Surrogate-model predictions

estimated HSE06 predicts that a nearest-neighbor pair of magnesium replacing a calcium atom and substitutional magnesium on the calcium sublattice in fluorite CaF2 has a fixed-charge binding energy (q = -2) of 0.09 eV.
ML-estimated r2SCAN gives Fe_int, q = +4 in tetragonal ZrO2 an energy barrier for diffusion (excluding formation) of 2.3 eV.
estimated HSE06 gives the nearest-neighbour configuration of Ta substituting for Hf and a single Fe atom replacing Hf in o-HfO2 [Pca21] a complex binding energy, Fe_Hf(-2) + Ta_Hf(-3) → Fe_Hf–Ta_Hf(-5) of -0.55 eV.
surrogate hybrid DFT (HSE06) gives Si on O's site next to interstitial vanadium (V, which isn't a vacancy) in wurtzite ZnO [P63mc] a binding energy (($\mathrm{Si_{O}}$–$\mathrm{vanadium_{i}}$)$^{•}$ formed from $\mathrm{Si_{O}}^{×}$ + $\mathrm{vanadium_{i}}^{•}$, > 0 is attractive) of 0.86 eV.
estimated HSE06 gives Ba at a site normally held by Ge directly beside P substituting for Ge in SiGe, ordered as zinc blende (the real alloy is random) an energy gain upon Ba_Ge(-2) + P_Ge(+1) → Ba_Ge–P_Ge(-1) of 0.97 eV.
ML-predicted HSE06 gives lanthanum substituting for hafnium next to a F_i interstitial in HfZrO4 [Pc] (an ordered alloy) (remark: shallow levels aren't counted) a thermodynamic charge transition level (0/-2) from the valence band of 1.5 eV.
ML-HSE06 predicts that Au substituting for Si immediately neighbouring the P_Si substitutional defect in 4H-SiC [P63mc] has an energy gain upon Au_Si(0) + P_Si(+1) → Au_Si–P_Si(+1) of 0.23 eV.
ML-predicted HSE06 predicts that I replacing a N atom paired with Sn on the Al site in wurtzite AlN (remark: shallow levels aren't counted) has a E_C − ε(+3/+1) of 2.67 eV.
ML-estimated HSE06 predicts that a nearest-neighbor pair of an extra, interstitial fluorine atom and yttrium substituting for lanthanum in hexagonal La2O3 (remark: shallow levels aren't counted) has a 0/-1 level, VBM-referenced of 0.98 eV.
ML-HSE06 predicts that a nearest-neighbor pair of an iron atom at an interstitial site and sulfur replacing an oxygen atom in quartz-type GeO2 has a charge-neutral pair binding energy of 0.23 eV.
ML-predicted HSE06 predicts that the nearest-neighbour pair of the Mo_Al substitutional defect and one Sn atom in place of a host Al atom in α-Al2O3 (remark: shallow levels aren't counted) has a CBM-referenced depth of ε(-1/-2) of 1.46 eV.
ML-HSE06 gives a Re atom occupying a Ga site beside As on the Ga site in zinc-blende GaAs [F-43m] (remark: shallow levels aren't counted) a transition level above valence band (0/-1) of 1.28 eV.
estimated HSE06 gives Bi on Si's site next to interstitial vanadium (V, which isn't a vacancy) in diamond cubic Si [Fd-3m] a binding energy for Bi_Si (q = 0) + vanadiumᵢ (q = 0) ⇌ (Bi_Si–vanadiumᵢ) (q = 0) (positive if bound) of 0.55 eV.
ML-HSE06 gives a Mg_In substitution paired with a Co atom at an interstitial site in zinc-blende InP a binding energy (positive if they attract) (Fermi level at the conduction band's bottom) of 0.52 eV.
ML-HSE06 gives a complex of an extra, interstitial Cu atom and a Li atom at an interstitial site in β-Ga2O3 a binding energy for Cu_i(+2) + Li_i(+1) → Cu_i–Li_i(+3) of -0.56 eV.
ML-HSE06 predicts that C on In's site next to interstitial Fe in bixbyite In2O3 has a binding energy (positive if they attract) (C_In(+1) + Fe_i(0) → C_In–Fe_i(+1)) of 1.37 eV.